Predictions of a model fitted to DFT for possibly hypothetical materials (not calculations).

With ML-r2SCAN+rVV10, we obtain for amorphous aluminum tantalum hafnium oxide (Ta/(Al+Ta+Hf) = 0.3, Hf/(Al+Ta+Hf) = 0.19) (remark: a learned potential made the glass) an E of 131 GPa.

Calculations on amorphous AlHfON (35.4 at.% Al, 8.3 at.% Hf, 29.3 at.% O and 27 at.% N) with ML-r2SCAN+rVV10 (remark: a learned potential made the glass) yield an E of 184 GPa.

Calculations on amorphous YSiZrLaON (22.7 at.% Y, 5.8 at.% Si, 5.8 at.% Zr, 4.2 at.% La, 57.9 at.% O and 3.7 at.% N) with ML-r2SCAN+rVV10 (remark: a learned potential made the glass) yield an E of 106 GPa.

Calculations on amorphous Cr-H (45 at.% H, balance Cr, ρ = 1.951 g/cm³) with ML-r2SCAN+rVV10 (remark: a learned potential made the glass) yield an E of 128 GPa.

With ML-r2SCAN+rVV10, we obtain for amorphous HfMgON (25.3 at.% Hf, 20.7 at.% Mg, 18.9 at.% O and 35 at.% N) (remark: a learned potential made the glass) an E of 147 GPa.

With ML-r2SCAN meta-GGA, we obtain for amorphous Fe40Nb33B16Ta11 (remark: a learned potential made the glass; the modulus is about 15% above a fully relaxed glass's) an E of 152 GPa.

Calculations on amorphous Si:H (11 at.% H, ρ = 2.281 g/cm³) with ML-r2SCAN+rVV10 (remark: a learned potential made the glass) yield an E of 107 GPa.

Calculations on amorphous zirconium lanthanum aluminum oxide (La/(Zr+La+Al) = 0.41, Al/(Zr+La+Al) = 0.16) with ML-r2SCAN+rVV10 (remark: a learned potential made the glass) yield an E of 107 GPa.

With ML-r2SCAN+rVV10, we obtain for amorphous Fe52Zr22In17La9 oxide (remark: a learned potential made the glass) an E of 107 GPa.

With ML-r2SCAN+rVV10, we obtain for amorphous Bi56Nb44 oxide (remark: a learned potential made the glass) an E of 57 GPa.

Calculations on amorphous W-Sn-Zr (8 at.% Sn and 6 at.% Zr, balance W) with ML-r2SCAN meta-GGA (remark: a learned potential made the glass; the modulus is about 15% above a fully relaxed glass's) yield an E of 186 GPa.

Calculations on amorphous silicon aluminum titanium boron oxide (Al/(Si+Al+Ti+B) = 0.38, Ti/(Si+Al+Ti+B) = 0.13, B/(Si+Al+Ti+B) = 0.09) with ML-r2SCAN+rVV10 (remark: a learned potential made the glass) yield an E of 84 GPa.

Calculations on amorphous As30Ge6Sb64 with ML-r2SCAN+rVV10 (remark: a learned potential made the glass) yield an E of 31.9 GPa.

Calculations on amorphous Zr75Si25 oxynitride with 50% N with ML-r2SCAN+rVV10 (remark: a learned potential made the glass) yield an E of 147 GPa.

With ML-r2SCAN+rVV10, we obtain for amorphous Se-Al-As (26 at.% Al and 24 at.% As, balance Se) (remark: a learned potential made the glass) an E of 30.5 GPa.

Calculations on amorphous SiLaON (37.5 at.% Si, 2.4 at.% La, 22.8 at.% O and 37.2 at.% N) with ML-r2SCAN+rVV10 (remark: a learned potential made the glass) yield an E of 175 GPa.

Calculations on amorphous Zr72W9Cu9Ga10 with ML-r2SCAN meta-GGA (remark: a learned potential made the glass; the modulus is about 15% above a fully relaxed glass's) yield an E of 78 GPa.

Calculations on amorphous Si64Ca25Al11 oxide with ML-r2SCAN+rVV10 (remark: a learned potential made the glass) yield an E of 70 GPa.

Calculations on amorphous Hf19N27Cr29H25 at 2.807 g/cm³ with ML-r2SCAN+rVV10 (remark: a learned potential made the glass) yield an E of 248 GPa.

Calculations on amorphous Ti50Zr34Nb16 oxide with ML-r2SCAN+rVV10 (remark: a learned potential made the glass) yield an E of 121 GPa.

With ML-r2SCAN+rVV10, we obtain for amorphous tantalum boron oxide (B/(Ta+B) = 0.29) (remark: a learned potential made the glass) an E of 80 GPa.

With ML-r2SCAN+rVV10, we obtain for amorphous SiAlON (27 at.% Si, 10 at.% Al, 51 at.% O and 12 at.% N) (remark: a learned potential made the glass) an E of 110 GPa.

Calculations on amorphous Te-Ge-Se-Ba (27 at.% Ge, 12 at.% Se and 9 at.% Ba, balance Te) with ML-r2SCAN+rVV10 (remark: a learned potential made the glass) yield an E of 22.1 GPa.

With ML-r2SCAN+rVV10, we obtain for amorphous magnesium titanium niobium oxide (Ti/(Mg+Ti+Nb) = 0.41, Nb/(Mg+Ti+Nb) = 0.04) (remark: a learned potential made the glass) an E of 123 GPa.

With ML-r2SCAN+rVV10, we obtain for amorphous hafnium zirconium aluminum yttrium oxide (Zr/(Hf+Zr+Al+Y) = 0.35, Al/(Hf+Zr+Al+Y) = 0.26, Y/(Hf+Zr+Al+Y) = 0.03) (remark: a learned potential made the glass) an E of 145 GPa.

Calculations on amorphous germanium zinc tin oxide (Zn/(Ge+Zn+Sn) = 0.24, Sn/(Ge+Zn+Sn) = 0.04) with ML-r2SCAN+rVV10 (remark: a learned potential made the glass) yield an E of 62 GPa.

With ML-r2SCAN+rVV10, we obtain for amorphous S-Nb-Te-Sb (29 at.% Nb, 15 at.% Te and 10 at.% Sb, balance S) (remark: a learned potential made the glass) an E of 43.3 GPa.

Calculations on amorphous hafnium aluminum silicon oxide (Al/(Hf+Al+Si) = 0.37, Si/(Hf+Al+Si) = 0.14) with ML-r2SCAN+rVV10 (remark: a learned potential made the glass) yield an E of 139 GPa.

With ML-r2SCAN+rVV10, we obtain for amorphous Ge81C19 oxide (remark: a learned potential made the glass) an E of 41.5 GPa.

Calculations on amorphous yttrium tungsten zirconium oxide (W/(Y+W+Zr) = 0.4, Zr/(Y+W+Zr) = 0.12) with ML-r2SCAN+rVV10 (remark: a learned potential made the glass) yield an E of 76 GPa.

Calculations on amorphous Zr-B-Si (8 at.% B and 7 at.% Si, balance Zr) with ML-r2SCAN meta-GGA (remark: a learned potential made the glass; the modulus is about 15% above a fully relaxed glass's) yield an E of 80 GPa.

With ML-r2SCAN+rVV10, we obtain for amorphous Si64Y25N11 oxide (remark: a learned potential made the glass) an E of 78 GPa.